Approximate values: calculated results with some random noise added.

The approximate r2SCAN meta-GGA prediction for the site energy w.r.t. the main interface site (substitutional, 1st Si atomic layer) of substitutional Tl on Ge or Si sites at the Si0.5Ge0.5/Si(110) interface (1.19×10¹⁴ atoms/cm²) (remark: the alloy is an ordered stand-in) is 0.05 eV.
Next is S in place of Ge or Si at the interface of Si on Si0.75Ge0.25(001) (1.66×10¹⁴ per cm²) (remark: the alloy is an ordered stand-in), where approximate r2SCAN meta-GGA puts the energy change on moving the impurity from the main interface site to the Ge site in the second atomic layer of Si0.75Ge0.25 at 0.03 eV.
Method: approximate r2SCAN meta-GGA; property: ΔE (interstitial in Si bulk minus main interface site); structure: Cu as an interstitial at the interface of Si0.5Ge0.5 on Si(001) (1.69×10¹⁴ per cm²) (remark: another sort of site lies lower; the alloy is an ordered stand-in); value: about 0.0 eV.
Approximate r2SCAN meta-GGA | Cd in place of Al or Ga at the interface of Al0.25Ga0.75N on GaN(0001) (2.85×10¹⁴ per cm²) | energy at the Ga site in bulk Al0.25Ga0.75N relative to the main interface site | 0.06 eV
For the substitutional impurity energy in the third atomic plane of silicon, referenced to the principal interface site of substitutional N on Ge or Si sites at the Si0.5Ge0.5/Si(001) interface (1.69×10¹⁴ atoms/cm²) (remark: another sort of site lies lower; the alloy is an ordered stand-in), approximate r2SCAN meta-GGA yields about 0.1 eV.
For F as an interstitial at the interface of Ge on Si(111) (1.95×10¹⁴ per cm²) (remark: another sort of site lies lower), we find the approximate r2SCAN meta-GGA ΔE (interstitial in Ge bulk minus main interface site) to be 0.0 eV.
At the approximate HSE06 hybrid DFT level, the ΔE (interstitial in Si bulk minus main interface site) for F_i at the Ge/Si(110) heterointerface (1.59×10¹⁴ atoms/cm²) is -0.05 eV.
